According to ML-r²SCAN+D3, amorphous Ge19As21Te60 (at.%) (remark: a learned potential made the glass) has an E_form of 0.09 eV per atom.